Estimated by a model fitted to DFT

According to ML-estimated hybrid DFT (HSE06), a chromium interstitial defect complexed with yttrium incorporated on the aluminum sublattice in corundum (aluminum oxide) has an association energy (Y_{Al}⁰ + Crᵢ²⁺ → (Y_{Al}-Crᵢ)²⁺, energy cost of separating the pair) of 0.27 eV.
At the ML-predicted hybrid DFT (HSE06) level, lutetium incorporated on the gallium sublattice complexed with silver incorporated on the gallium sublattice in gallium phosphide (GaP) shows an association energy (Ag_{Ga}⁻ + Lu_{Ga}⁰ → (Ag_{Ga}-Lu_{Ga})⁻, energy cost of separating the pair) of 0.1 eV.
At the ML-predicted hybrid DFT (HSE06) level, a fluorine interstitial defect complexed with copper incorporated on the silicon sublattice in sinoite (disilicon dinitride oxide) shows an association energy (Cu_{Si}²⁻ + Fᵢ⁻ → (Cu_{Si}-Fᵢ)³⁻, energy cost of separating the pair) of -0.48 eV.
According to ML-predicted hybrid DFT (HSE06), nitrogen incorporated on the selenium sublattice complexed with arsenic incorporated on the selenium sublattice in zinc selenide (ZnSe) has an association energy (As_{Se}⁺ + N_{Se}⁻ → (As_{Se}-N_{Se})⁰, energy cost of separating the pair) of 0.87 eV.